Estimates, from a fitted model

For each compound: ML-estimated second-order elastic constant C11 [gigapascals]; ML-estimated Debye temperature θ_D [K]; ML-estimated point of fusion [K]
CoCu4Ge5Y2: 184 356 1363
Pb3Mg0.92Mn0.08Nb2O9: 154 342 1483
Rh0.82Re0.18: 482 455 2213
Li0.85Rb0.15Cl: 45.4 320 822
Sn3Zn2K3H19: 28.4 260 469
Cd2HoB2C: 258 376 1571
CaBrCl: 49.0 206 1013
Cr2K3I9: 22.6 122 782
Tl4Si3: 73 153 597
Br4ErRb: 31.3 127 956
Hf1.8Pt0.2: 178 205 2190
Nb0.1Ta0.9: 272 252 3089
BaTlF3: 64 181 952
RbHgI6Ru: 21.7 92.6 602
Hf0.5Sc0.5Al2 (space group Fd-3m): 211 474 1763
Rb9CeN4: 32.3 142 775